ML-HSE06 on a learned potential's paths gives migration of the oxygen interstitial in RuZr2O6 in P1 (ion charge: 1, path: the easiest) a migration barrier Em of 1.03 eV.
ML-HSE06 on a learned potential's paths gives O migration by the vacancy mechanism in TiSnO4 in Cc (charge: -2, path: the easiest) a migration barrier Em of 1.10 eV.
ML-HSE06 on a learned potential's paths predicts that Ga migration by the interstitial mechanism in GaN in Fm-3m (charge: 3, path: the easiest) has a migration barrier Em of 0.71 eV.
ML-r²SCAN on a learned potential's paths predicts that tin diffusion via vacancies in Sn3NiZrO9 in P2/c (ion charge: 3, path: the easiest) has a migration barrier Em of 2.35 eV.
ML-r²SCAN on a learned potential's paths predicts that manganese diffusion via vacancies in Al2Mn3C in P4_132 (path: the easiest) has a migration barrier Em of 1.76 eV.
ML-r²SCAN on a learned potential's paths gives oxygen diffusion via vacancies in VMgP2O7 in P2_1/c (ion charge: -2, path: the easiest) a migration barrier Em of 1.10 eV.
ML-HSE06 on a learned potential's paths gives strontium diffusion via vacancies in ZrPdSr2O6 in P2_1/c (ion charge: 2, path: the easiest) a migration barrier Em of 3.21 eV.
ML-HSE06 on a learned potential's paths gives oxygen diffusion via vacancies in Cu5Tm2Ca2O10 in P2_1/c (ion charge: -2, path: the easiest) a migration barrier Em of 0.76 eV.